Surrogate-model predictions

Compound; Symmetry; Case; Functional; Migration barrier [eV]
TiSi2; Fddd; Al migration by the vacancy mechanism, C54, on Si's site, paired with a vacancy of Si; ML-DFT (r2SCAN); 1.04